1. monoclinic Ba₄CaO₅ [C2]: ML-DFT (r2SCAN) electronic permittivity 3.92
2. monoclinic As₆Ba₄Sr₂Zn₃ [P2₁/c]: ML-r2SCAN and r2SCAN+rVV10 electronic permittivity 9.5
3. Li3SbN3 [Pna21]: ML-hybrid DFT (HSE06) electronic permittivity 4.80
4. rhombohedral AcAgO₂ [R3̄m]: ML-r2SCANh electronic permittivity 3.88
5. orthorhombic Fr₂S₂ [Aea2]: ML-DFT (r2SCAN) electronic permittivity 3.31
6. triclinic C₇H₇ClN₄O [P1̄]: ML-DFT (r2SCAN) electronic permittivity 2.99
7. triclinic NiSeO₄·H₂O [P1̄]: ML-r2SCAN and HSE06 electronic permittivity 2.93
8. monoclinic potassium heptafluoroprotactinate(V) [C2/c]: ML-hybrid DFT (HSE06) electronic permittivity 2.29
9. orthorhombic CdHf₂O₅ [Cmcm]: ML-hybrid DFT (HSE06) electronic permittivity 3.59
10. orthorhombic S₃SeSnTl [Cmcm]: ML-DFT (r2SCAN) electronic permittivity 8.7
11. orthorhombic BiNO₂Zn₂ [Cmc2₁]: ML-hybrid DFT (HSE06) electronic permittivity 5.18
12. monoclinic KNaO₁₄Si₄Ta₂ [C2]: ML-DFT (r2SCAN) electronic permittivity 3.02